Estimates, from a fitted model

Columns: ML-estimated volume per atom [Å³]; ML-estimated highest zone-center phonon frequency [THz]
SrCa$_{0.92}$Eu$_{0.08}$Al$_{4}$ | 23.2, 9.4
BaFe$_{0.94}$Er$_{0.06}$CuF$_{7}$ | 13.30, 19
FeAl$_{4}$Tb$_{2}$Ba$_{3}$Ge$_{11}$ | 22.1, 9.4
Ta2W5S19 | 23.3, 16
NiC$_{6}$ON$_{2}$Cu$_{4}$Cl$_{2}$ | 16.48, 62
AgCrHfSe4 | 22.6, 8.1
Pd$_{6}$Sb$_{5}$Sc$_{3}$ (Pmmn) | 19.18, 6.9
Eu$_{2}$SiB$_{2}$O$_{8}$ | 10.46, 35
WEuLiO$_{5}$ | 12.38, 27
Nb$_{5}$B$_{3}$ | 12.89, 18
CaY12(H5O12)2 (P21/c) | 11.55, 61
Au$_{2}$Bi$_{2}$Er$_{7}$ | 26.5, 5.0
Mo$_{3}$CoFeS$_{8}$ | 17.04, 14
Sm4In21Rh10 | 20.4, 6.5
Bi$_{2}$ErBaSr$_{2}$ | 37.6, 4.2
GaH$_{9}$NCl$_{3}$O$_{7}$ | 11.78, 100
Mg5P3ClO9 | 13.05, 31
Pd$_{5}$HgV | 15.20, 7.0
Cd$_{3}$S$_{2}$Cl$_{2}$ | 23.8, 9.7
CoTa | 14.12, 8.1
Ga$_{2}$Mn$_{3}$Dy$_{3}$Ge | 20.3, 7.5
Ni$_{7}$Sr$_{2}$C$_{8}$ | 11.86, 37
CuGd$_{2}$BaS$_{5}$ | 22.9, 10
PdEuRbO$_{3}$ | 15.88, 18